Machine-learning estimates, not calculations

bulk 2H-MoS2, one Nb atom in place of a host Mo atom immediately neighbouring substitutional Y on the Mo site
functional: ML-estimated HSE06
remark: shallow levels aren't counted
transition level for -1/-2 relative to the VBM: 0.41 eV

cubic diamond (C), extra, interstitial nitrogen atom beside beryllium in place of one carbon atom
functional: estimated HSE06
remark: shallow levels aren't counted
0/-1 thermodynamic level (from VBM): 2.28 eV

α-Al2O3, extra, interstitial fluorine atom beside a copper atom at an interstitial site
functional: ML-estimated HSE06
remark: shallow levels aren't counted
transition level above valence band (+2/+1): 1.35 eV

cubic Y2O3 [Ia-3], interstitial Mn with an extra H atom between lattice sites as its nearest neighbour
functional: ML-predicted HSE06
remark: shallow levels aren't counted
location of ε(+1/0) above the valence band edge: 3.19 eV

hexagonal GaN, Mn atom at an interstitial site beside Sc on the Ga site
functional: ML-HSE06
remark: shallow levels aren't counted
thermodynamic +1/0 level above the valence band: 2.29 eV

bixbyite In2O3 [Ia-3], first-neighbour pair formed by Zr on the In sublattice and a single Be atom replacing In
functional: ML-predicted HSE06
remark: shallow levels aren't counted
ε(+1/0) − E_V: 0.82 eV

β-Ga2O3, 1NN complex of substitutional Br on the O site with a single Ga vacancy
functional: estimated HSE06
remark: shallow levels aren't counted
thermodynamic charge transition level (0/-1) from the valence band: 2.01 eV

monoclinic HfO2 [P21/c], Li at a site normally held by Hf with the Be interstitial as its nearest neighbour
functional: ML-estimated HSE06
remark: shallow levels aren't counted
+1/-1 level, VBM-referenced: 1.11 eV

tetragonal SrTiO3 [I4/mcm], nitrogen on the oxygen site beside aluminum replacing a titanium atom
functional: ML-predicted HSE06
remark: shallow levels aren't counted
transition level above valence band (+4/+3): 1.17 eV

rutile TiO2, complex of Ag replacing a Ti atom and an extra, interstitial Mn atom
functional: ML-HSE06
remark: shallow levels aren't counted
transition level for -1/-2 relative to the VBM: 2.58 eV

monoclinic ZrO2 [P21/c], Ba on Zr's site next to Ga on Zr's site
functional: estimated HSE06
remark: shallow levels aren't counted
-1/-3 ionization level above the VBM: 2.21 eV

2H-WSe2 [P63/mmc], F at a Se site paired with Mg at a W site
functional: estimated HSE06
remark: shallow levels aren't counted
ε(+1/0) − E_V: 0.03 eV

zinc-blende GaP [F-43m], In replacing a Ga atom paired with substitutional Mn on the Ga sublattice
functional: ML-HSE06
remark: shallow levels aren't counted
thermodynamic charge transition level (0/-1) from the valence band: 0.64 eV

tetragonal GeO2, vacancy of O next to interstitial Cu
functional: estimated HSE06
remark: shallow levels aren't counted
transition level above valence band (+1/0): 3.62 eV

cubic BAs [F-43m], B_As-Ta_B complex
functional: estimated HSE06
remark: shallow levels aren't counted
thermodynamic 0/-1 level above the valence band: 1.48 eV

c-BN, Mn on B's site next to interstitial Cu
functional: ML-estimated HSE06
remark: shallow levels aren't counted
location of ε(+1/0) above the valence band edge: 2.5 eV